Estimates, from a fitted model

Columns: ML-estimated energy gap [electron-volts]; ML-estimated thermal conductivity [W/(m K)]; ML-estimated Debye characteristic temperature [kelvins]; ML-estimated enthalpy of formation [eV/atom]
Sc₀.₉Al₀.₁AgP₂Se₆, 1.6 2.25 187 -0.60
CoK₄Sb₂Cl₁₂, 2.3 0.57 189 -1.53
calcium tin sulfide Ca₀.₆Sn₀.₄S, 1.9 1.44 304 -1.61
Cs2NaTlGeF10, 5.0 0.86 197 -2.68
GaSiS₃, 3.0 2.85 273 -0.88
platinum nickel sulfide Pt₀.₂₄₂₅Ni₀.₇₂₇₅S₂, 0.29 8.3 372 -0.43
Sm₂Ti₁.₉₅H₀.₀₅S₂O₅, 1.9 2.77 406 -3.18
Ge0.95Sn0.05O2, 4.5 21.5 521 -1.94
ScN₀.₉₅O₀.₀₅, 1.3 19.8 840 -2.19
cesium beryllium phosphide CsBeP, 2.0 4.31 287 -0.55
K2In3AgS6, 2.3 1.05 210 -0.92
TbKGeSe₄, 2.2 1.01 182 -1.29
iron silver copper selenide FeAg₀.₈₅Cu₀.₁₅Se₂, 0.29 2.31 190 -0.30
Tl₈Sb₂₁Hg₄Ga₁₉S₆₈, 2.0 0.76 197 -0.52
scandium manganese sulfide Sc₆Mn₂S₁₃, 1.9 3.13 359 -1.84
Pb₀.₀₄Sn₀.₉₆Y₂Fe₂O₈, 2.0 3.42 511 -2.62
Gd2FeSeO6, 2.4 2.19 362 -2.53
Mg0.99Co0.01O, 6.3 32.8 944 -3.10
strontium titanium zirconium oxide SrTi₀.₅₈Zr₀.₄₂O₃, 3.4 5.1 521 -3.54
Zn₅AlTaK₂O₁₀, 3.6 2.28 372 -2.30
potassium lithium lanthanum telluride K₂Li₅La₃Te₈, 1.9 0.98 187 -1.44
Mn₀.₅Zn₀.₅SiN₂, 3.8 11.5 693 -1.03
silver bismuth bromide AgBiBr₄, 2.4 0.248 117 -0.67
sodium tantalum copper oxide NaTaCuO₄, 2.3 2.95 389 -2.27
barium neodymium cadmium oxide BaNd₂CdO₅, 3.9 1.68 344 -3.03
In₂FeSe₀.₁S₃.₉, 1.4 2.15 260 -0.69
YCl₀.₂₄H₂.₇₆ (P6₃cm), 3.3 4.15 493 -0.83
In₂Zn₃BeCs₂S₈, 3.4 1.10 253 -1.11
potassium bismuth indium bromide K₃Bi₁.₆In₀.₄Br₉ (P3̄m1), 2.5 0.308 132 -1.31
rubidium tantalum telluride Rb₄Ta₃Te₁₄, 0.8 3.94 131 -0.59
Al0.45Ga1.55O3, 5.3 9.9 606 -2.52
rhodium trioxide (RhO₃), 1.1 9.9 452 -0.54